Estimates, from a fitted model

Columns: ML-estimated lattice constant a [Å]; ML-estimated Debye characteristic temperature [kelvins]; ML-estimated thermal conductivity [W/(m K)]; ML-estimated modulus of rigidity [GPa]; ML-estimated average atomic volume [Å³]
Ta0.07V0.93C (#225) | 4.480 891 29.9 205 9.44
Pd4.99Rh0.01In (#189) | 4.504 264 53 50.1 15.41
LuLi3Si2O7 (#176) | 8.28 552 3.08 57 11.06
K0.8Cs0.2AlO2 (#227) | 8.17 469 2.74 41.2 14.98
Ir0.53Nd0.47O2 (P42/mnm) | 8.05 391 4.51 62 12.58
InAs0.24P0.76 (#216) | 5.870 285 18.6 32.7 25.9
lead(IV) sulfide (#205) | 6.63 201 1.42 22.6 24.1
ReKCl6 (#225) | 9.63 147 1.16 6.4 27.1